These calculated values have been blurred a little, so none is exact

monoclinic HfO2 in P21/c, Ba on Hf's site next to Sc on Hf's site | approximate HSE06 (remark: the host may rearrange around Ba_Hf–Sc_Hf(0); the host may rearrange around Ba_Hf(+1); a lower state of Ba_Hf(+1) may be missing) | charge-conserving binding energy for Ba_Hf(+1) + Sc_Hf(-1) → Ba_Hf–Sc_Hf(0): 1.04 eV